Learned estimates of DFT results for possibly hypothetical materials (not simulated directly):

AlNaGe$_5$ (010) (P1), from the bulk band edges
functional: ML-HSE06
ionization potential: 4.18 eV

CuFeO2 (R-3m), (0001) surface, from the bulk band edges
functional: ML-r²SCAN+U
ionization potential: 4.69 eV